Machine-learning estimates, not calculations

We ran ML-HSE06 on a single F atom replacing C next to Cr at an interstitial site in 4H-SiC (remark: shallow levels aren't counted) and found that its 0/-1 level below the conduction band minimum is 0.31 eV.